Pnma ZrPtGe(001) on P-3m1 Mg3Nb6O11(11-20); ML-r2SCAN+rVV10 (remark: this method failed a lab check); work of separation per unit area: 2.36 J/m2
indium arsenide (110) (F-43m) with a Gd2BiO2 (101) (I4/mmm) overlayer; ML-r2SCAN+rVV10 (remark: this method failed a lab check); work of separation per unit area: 0.81 J/m2
yttrium fluoride (010) (Pnma) with a gallium nitride (10-10) (P63mc) overlayer; ML-r2SCAN+rVV10 (remark: this method failed a lab check); work of separation per unit area: 0.78 J/m2
Pt3Si (110) (C2/m) with a Cu2SnTe3 (010) (Imm2) overlayer; ML-r2SCAN+rVV10 (remark: this method failed a lab check); work of separation per unit area: 1.52 J/m2
P42/mnm TiO2(110) on Pnma Sr3SiO(010), fit 4; ML-r2SCAN+rVV10 (remark: this method failed a lab check); work of separation per unit area: 1.73 J/m2
zirconium trialuminide (001) (I4/mmm) with a Sb2Te (0001) (P-3m1) overlayer; ML-r2SCAN+rVV10 (remark: this method failed a lab check); work of separation per unit area: 1.29 J/m2
RbSmS2 (10-14) (R-3m) with a molybdenum dioxide (10-1) (P21/c) overlayer; ML-r2SCAN+rVV10 (remark: this method failed a lab check); work of separation per unit area: 0.66 J/m2
AlInAs2 (100) (P-4m2) [zincblende (110)] with a ruthenium aluminide (100) (Pm-3m) overlayer; ML-r2SCAN+rVV10 (remark: this method failed a lab check); work of separation per unit area: 3.83 J/m2